# Predictions of a model fitted to DFT for materials that may not exist

crystal & space group & case & functional & remark & result \\
\hline
N-terminated diamond(001) covered by TiSb₂ & - & - & ML-r2SCAN with HSE06 band edges & this method failed a lab check & electron barrier height 3.26 eV \\
AlGaN₂(000-1) covered by Mo₃Si & - & - & ML-r2SCAN & - & interfacial energy per unit area (γ_int) 1.69 J/m2 \\
Hg₂Be₂O₂(SO₄)₂·H₂O & Pbcm & - & ML-HSE06 & - & estimated Eg 4.44 eV \\
Ga2Cr3O8 & C2/c & - & ML-HSE06 & - & high-frequency dielectric constant 5.27 \\
amorphous Si46Hf33La21 oxide & - & - & ML-r2SCAN & a learned potential made the glass & static k value 11.8 \\
RhIn₃(001) slab & P4₂/mnm & - & ML-r2SCAN & - & vacuum work function 4.16 eV \\
Ti₂HgO & P6₃/mmc & - & ML-r2SCAN & - & electron-phonon resistivity at 300 K 45.6 micro-ohm cm \\
Pnma Ru₂Si(001)/Cmcm CsCuO(110) interface & - & - & ML-r2SCAN+rVV10 & this method failed a lab check & ideal work of separation 0.50 J/m2 \\
interface of Cd₀.₇₅Zn₀.₂₅Se with MgTe₀.₂₅Se₀.₇₅, strained to AlAs₀.₁₂₅Sb₀.₈₇₅ (001) & - & - & ML-HSE06+SOC & this method failed a lab check & conduction band lineup (MgSe₀.₇₅Te₀.₂₅ measured from Zn₀.₂₅Cd₀.₇₅Se) 1.17 eV \\
Na6GaN3 & P21/c & (111) surface & ML-r2SCAN+rVV10 & - & surface energy 0.58 J/m2 \\
USb3 & Pm-3m & (110) surface & ML-r2SCAN & - & surface energy 0.63 J/m2 \\
YCuZnAs₂ & P3m1 & v_Y defect & ML-r2SCAN+rVV10 with HSE06 band edges & further charges may be stable & acceptor ionization energy (0/-) 0.00 eV \\
interface of Ga₀.₅Al₀.₅N with Ga₀.₈₇₅In₀.₁₂₅N, strained to AlN (10−10) & - & - & ML-HSE06+SOC & this method failed a lab check & conduction band lineup (In₀.₁₂₅Ga₀.₈₇₅N measured from Al₀.₅Ga₀.₅N) -0.92 eV \\
La3Pd2Al7 & R-3m & - & ML-r2SCAN & - & bulk modulus K 87 GPa \\
Ba2Ag2In & P-6m2 & - & ML-r2SCAN & - & formation energy -0.32 eV/atom \\
silver orthomolybdate & Cm & - & ML-r2SCAN & - & high-frequency dielectric constant 4.83 \\